Surrogate-model predictions

estimated r2SCAN+rVV10 predicts that P6/mmm TaB₂ (101̄2)/Pm3̄m HoHg (110) has a work of separation of 3.16 J/m^2.
estimated r2SCAN+rVV10 predicts that Immm Nb₃B₄ (001)/C2/m Ni₃Sn₄ (201̄) has a work of separation of 3.72 J/m^2.